Surrogate-model predictions

bixbyite Y2O3, N_int carrying total charge +1 / surrogate r2SCAN / hopping barrier for long-range diffusion: 1.82 eV
CaF2 (Fm-3m), vacancy-mediated Re diffusion, fluorite-type, on Ca's site, paired with a vacancy of Ca, charge -2 / surrogate r2SCAN / migration enthalpy: 2.37 eV
Sc2O3 (Ia-3), B atom at an interstitial site with charge +1, bixbyite / estimated r2SCAN / energy barrier for diffusion (excluding formation): 1.6 eV
ZnS, -1 state of Br on S moving with a neighbouring V_S, zinc-blende / surrogate r2SCAN / diffusion barrier: 2.77 eV
CdTe (F-43m), interstitially diffusing W, q = +3, zinc-blende / ML-estimated r2SCAN / long-range migration barrier: 1.32 eV
GaP, mobile interstitial Co carrying total charge 0, zinc-blende / ML-r2SCAN / migration barrier: 0.42 eV
GaN, +5 state of the interstitial Ta atom, wurtzite / surrogate HSE06 / hopping barrier for long-range diffusion: 1.88 eV
Si3N4, C(N) diffusing via V(N), q = 0, β-phase / ML-estimated r2SCAN / migration enthalpy: 5.1 eV
polar orthorhombic HfO2, diffusing Pd interstitials with charge +1 / ML-r2SCAN / hopping barrier for long-range diffusion: 1.69 eV
ZrO2 (P42/nmc), interstitial Co diffusion, tetragonal, charge +1 / ML-r2SCAN / migration energy: 1.99 eV
InGaAs2 (P-4m2), Ag migration by the interstitial mechanism, ordered zinc-blende, charge +2 / surrogate r2SCAN / migration barrier: 0.49 eV
AlAs, +1 state of the F_As–V_As complex, zinc-blende / ML-estimated r2SCAN / rate-limiting migration barrier: 2.55 eV